Estimated by a model fitted to DFT

## SiO2, Cu(i) [+2], α-quartz
ML-r2SCAN results
hopping barrier for long-range diffusion: 0.15 eV

## YF3 (Pnma), migration of interstitial Sc, orthorhombic, charge +3
surrogate r2SCAN results
activation energy for migration: 1.98 eV

## GaSb, B_Ga bound to a nearest-neighbour Ga vacancy in charge state +1, zinc-blende
estimated r2SCAN results
migration enthalpy: 2.03 eV

## Sc2O3, F_i^-1, bixbyite
ML-r2SCAN results
hopping barrier for long-range diffusion: 1.62 eV

## InP (F-43m), K on the In site paired with a In vacancy [-5], zinc-blende
surrogate r2SCAN results
hopping barrier for long-range diffusion: 2.12 eV

## 4H-SiC, interstitial Sn atom in charge state +1
ML-predicted HSE06 results
kinetic barrier to long-range diffusion: 3.07 eV

## Cu2O (Pn-3m), palladium migration by the interstitial mechanism, cuprite, charge 0
ML-estimated r2SCAN results
diffusion barrier: 0.54 eV

## WSe2 (P63/mmc), interstitially diffusing Ge [0], bulk 2H
estimated HSE06 results
migration barrier: 1.05 eV

## fluorite CaF2, Sc_Ca bound to a nearest-neighbour Ca vacancy carrying total charge -1
ML-r2SCAN results
activation energy for migration: 2.55 eV

## Al2O3, Cu on interstitial sites with charge +2, θ-phase
ML-r2SCAN results
activation energy for migration: 0.28 eV

## Y3Al5O12 (Ia-3d), Br migration by the interstitial mechanism, garnet, charge +3
ML-estimated r2SCAN results
long-range migration barrier: 1.46 eV

## SnO (P4/nmm), migration of interstitial Cr, tetragonal, charge +3
surrogate HSE06 results
long-range migration barrier: 1.07 eV